At the ML-r2SCAN with HSE06 band edges level, N substituting for O (N(O)) in RbTcO4 [I41/a, No. 88] (remark: further charges may be stable) shows an acceptor ionization energy (0/-1) of 3.1 eV.